Q: What does ML-r2SCAN+rVV10 give for Fe3Al2Ge3 (001) (P-1) covered by Pt5Se4 (001) (P2_1/c) (remark: this method failed a lab check)?
A: The separation work is 2.04 J/m².

Q: What does ML-r2SCAN+U and HSE06 give for Mg10Mn4V4Sn2O21 [P-1]?
A: The static relative permittivity is 15.7.

Q: What does ML-r2SCAN+rVV10 with HSE06 band edges give for monolayer SnS2 contacted by HfN (100) (remark: this method failed a lab check)?
A: The barrier height Φ_Bn is 0.20 eV.

Q: What does an ML model of a dielectric-dependent hybrid+SOC give for β-Al0.5In0.25Ga1.25O3/β-AlLuO3 on β-Ga2O3(001) (remark: this method failed a lab check)?
A: The valence band offset E_v(β-Al0.5In0.25Ga1.25O3) − E_v(β-AlLuO3) is -0.08 eV.

Task: estimate the ML-hybrid DFT (HSE06) result for the (103) face of Hg2CaSb2 [I4_1/amd] (from the bulk band edges).
Answer: VBM depth below vacuum 4.54 eV

Task: estimate the ML model of a learned potential result for a-Si12As8Te59Se21.
Answer: density (d) 4.83 g cm⁻³

Task: estimate the ML-DFT (r2SCAN) result for the V3Rh/4H-SiC (0001) interface.
Answer: specific interfacial energy 1.73 J/m²

Q: What does ML-r2SCAN+rVV10 on a learned potential's paths give for interstitial As (As_i) diffusion in Ga2CaSiAs4 [I-42m] (path: the easiest)?
A: The migration barrier is 0.42 eV.